Estimates, from a fitted model

For each compound: ML-estimated formation enthalpy [eV/atom]; ML-estimated bulk modulus [gigapascals]; ML-estimated melting point [K]; ML-estimated room-temperature thermal conductivity [W/(m K)]
NbPbS3 | -0.91 54 1310 1.0
Sr3As2 | -1.24 39.4 1797 1.5
Cl4KLa | -2.63 27.2 977 1.3
Hg3I6La | -0.85 16.0 642 0.31
Li2NiS2 | -1.03 50 1239 3.2
ErFO | -4.23 145 2379 5.3
BaO6 | -0.81 24.4 607 1.1
ZnH2Cl2O | -1.26 18.7 486 1.3
CsO4 | -0.62 12.3 528 1.0
CuGe6O17Zn4 | -1.85 114 1495 5.2
Ca9HoP7 | -1.36 54 1862 2.0
CuSn2 | -0.05 72 674 41
Au2As [Fd-3m] | 0.06 112 896 22
SnTe2 | -0.21 29.0 842 1.7
Ge0.6Sn0.4S | -0.45 36.9 899 1.0
Pt2SnTi | -0.77 178 1814 7.6